ML-r²SCAN+rVV10 predicts that tetragonal ordered PdSe0.5S0.5 in P42, #77 has an estimated band gap E_g of 0.03 eV.
ML-r²SCAN+rVV10 gives the monoclinic ZnAl2SiP4(010) surface in Pc, #7 an ionization potential (IP) of 5.79 eV.